Machine-learning estimates, not calculations

Q: What does surrogate r2SCAN+rVV10 give for SrZnF4(001) deposited on Ca3Ti2O7(100)?
A: The work of separation is 1.37 J/m².

Task: estimate the surrogate r2SCAN+rVV10 result for Nb(110) deposited on PdSb2(110).
Answer: work of separation 3.22 J/m²

Task: estimate the surrogate r2SCAN+rVV10 result for Ti2GaN(10-10) deposited on ZnF2(110) (remark: this method failed a lab check: work of separation).
Answer: work of separation 1.29 J/m²

Task: estimate the surrogate r2SCAN+rVV10 result for Ta2Ni(110) deposited on BaSe3(100) (remark: this method failed a lab check: work of separation).
Answer: work of separation 3.53 J/m²

Task: estimate the surrogate r2SCAN+rVV10 result for Zr2Se(010) deposited on t-HfO2(101) (remark: this method failed a lab check: work of separation).
Answer: work of separation 2.13 J/m²

Task: estimate the surrogate r2SCAN+rVV10 result for Ti6Ge5(010) deposited on Na3OCl(110) (remark: this method failed a lab check: work of separation).
Answer: work of separation 1.8 J/m²

Task: estimate the surrogate r2SCAN+rVV10 result for Cd(0001) on Zr-ended Zr2SnC(0001) (211 MAX structure) (remark: this method has passed no lab check, and failed one on pairs that react).
Answer: work of separation 2.65 J/m²

Q: What does surrogate r2SCAN+rVV10 give for CuMnAs(100) deposited on YH2(111)?
A: The work of separation is 2.04 J/m².

Q: What does surrogate r2SCAN+rVV10 give for LaNi2(111) deposited on HoHg(111)?
A: The work of separation is 2.78 J/m².

Q: What does surrogate r2SCAN+rVV10 give for InN(11-20) deposited on AlInAs2(001) [zincblende (100)]?
A: The work of separation is 1.57 J/m².

Q: What does surrogate r2SCAN+rVV10 give for a film of Bi(0001) on β-NaFeO2-type MgSiN2(100) (remark: this method failed its lab check)?
A: The work of separation is 0.63 J/m².

Task: estimate the surrogate r2SCAN+rVV10 result for Immm Nb3B4(001) on P-4m2 InGaP2(100) [zincblende (110)] (remark: this method failed a lab check: work of separation).
Answer: work of separation 2.79 J/m²

Task: estimate the surrogate r2SCAN+rVV10 result for BiInO3(010) deposited on BaMgF4(010).
Answer: work of separation 0.73 J/m²

Q: What does surrogate r2SCAN+rVV10 give for WSi2(001) deposited on Sb2Te(0001)?
A: The work of separation is 0.97 J/m².

Q: What does surrogate r2SCAN+rVV10 give for Pm-3m NbRh3(100) on I-42d CuInS2(110) (remark: this method failed a lab check: work of separation)?
A: The work of separation is 2.41 J/m².

Q: What does surrogate r2SCAN+rVV10 give for Pm-3m YAg(100) on I4/mmm Ba2SnO4(001) (remark: this method failed a lab check: work of separation)?
A: The work of separation is 1.52 J/m².

Q: What does surrogate r2SCAN+rVV10 give for Cu(111) deposited on SrCaSn(100) (remark: this method failed a lab check: work of separation)?
A: The work of separation is 1.28 J/m².

Q: What does surrogate r2SCAN+rVV10 give for Nb3Te(111) deposited on Sb2Te2Se(0001) (remark: this method failed a lab check: work of separation)?
A: The work of separation is 2.33 J/m².

Q: What does surrogate r2SCAN+rVV10 give for CrB4(101) deposited on LaRu2(100)?
A: The work of separation is 3.43 J/m².

Q: What does surrogate r2SCAN+rVV10 give for Pt(100) deposited on Bi2Se3(0001) (remark: this method failed a lab check: work of separation)?
A: The work of separation is 1.53 J/m².

Q: What does surrogate r2SCAN+rVV10 give for Nb(110) deposited on Nb5Te4(100)?
A: The work of separation is 1.43 J/m².

Task: estimate the surrogate r2SCAN+rVV10 result for LaMg(110) deposited on Ir(111).
Answer: work of separation 4.01 J/m²

Task: estimate the surrogate r2SCAN+rVV10 result for Ni3Si(111) deposited on TiSi2(010) (Cmcm).
Answer: work of separation 3.8 J/m²

Q: What does surrogate r2SCAN+rVV10 give for ZrTe(10-10) deposited on YSb(100)?
A: The work of separation is 0.44 J/m².

Q: What does surrogate r2SCAN+rVV10 give for RbCl(110) deposited on hexagonal BN(0001)?
A: The work of separation is 0.24 J/m².

Q: What does surrogate r2SCAN+rVV10 give for Ni2In3(10-10) deposited on Fe3C(010)?
A: The work of separation is 3.91 J/m².

Q: What does surrogate r2SCAN+rVV10 give for I-43d Cu15Si4(110) on Pm-3m MgAg(110)?
A: The work of separation is 2.61 J/m².

Q: What does surrogate r2SCAN+rVV10 give for RhTe(10-10) deposited on TlBr(100) (remark: this method failed a lab check: work of separation)?
A: The work of separation is 0.27 J/m².

Task: estimate the surrogate r2SCAN+rVV10 result for Pd(100) deposited on Zr3Si(100).
Answer: work of separation 4.77 J/m²

Q: What does surrogate r2SCAN+rVV10 give for Ibam Ti6Ge5(010) on P6/mmm YSi2(10-10)?
A: The work of separation is 2.47 J/m².

Q: What does surrogate r2SCAN+rVV10 give for PtGeSe(010) deposited on MgSe(100)?
A: The work of separation is 0.35 J/m².

Task: estimate the surrogate r2SCAN+rVV10 result for ScRh3(111) deposited on Sr3V2O8(0001) (remark: this method failed a lab check: work of separation).
Answer: work of separation 1.26 J/m²